Rough figures, taken from calculations and perturbed at random.

For a system consisting of Al on Y's site next to F on O's site in cubic Y2O3 (Ia-3), the approximate r2SCAN complex binding energy ((Al_Y-F_O)^• from Al_Y^× + F_O^•, positive if bound) is 0.56 eV.
If approximate r2SCAN is used for Mg migration by the interstitial mechanism in GaSb (F-43m, zinc-blende, charge +2), the resulting ΔE_m for 3D migration is about 0.52 eV.
[approximate r2SCAN] The relative energy of the most stable configuration found at 4.54 Å separation (q = -2, closest pair set to zero) for a vacant hafnium site adjacent to a tungsten substitutional on hafnium in monoclinic hafnium oxide (P2_1/c) (remark: W_Hf–v_Hf can rearrange into a lower defect) is about 1.1 eV.
This section concerns a substitutional nitrogen atom adjacent to a substitutional boron atom in diamond-cubic germanium, whose (−/3−) level relative to the valence band maximum in approximate r2SCAN is 0.4 eV.
The approximate HSE06 functional places the (+/0) level's depth below the conduction band minimum for a vacant aluminum site adjacent to a calcium substitutional on lanthanum in rhombohedral lanthanum aluminate (R-3c) (remark: the host may rearrange around Ca_La–v_Al(+1); a lower state of Ca_La–v_Al(+1) may be missing; the host may rearrange around Ca_La–v_Al(0)) at 4.92 eV.
Within approximate r2SCAN, the ideal work of separation with unrelaxed surfaces for HfSiO4 with a crystalline CdPt overlayer, with 2 O/nm² at the interface (remark: a learned potential made the glass) comes to about 1.27 J/m2.
Using approximate HSE06 + spin-orbit coupling, we find that the E_seg (bulk → site) for substitutional Ga on Si site 1 (4 Ti and 3 Si neighbors) in the film of the amorphous Ti0.50Si0.50/Si contact (sample 3) is about -1.29 eV.
In the approximate r2SCAN description of Al replacing Ga or In at the interface of In0.25Ga0.75N grown on GaN(0001) (2.85×10¹⁴ cm⁻²), the ΔE_seg (In0.25Ga0.75N bulk → interface) is about 0.00 eV.
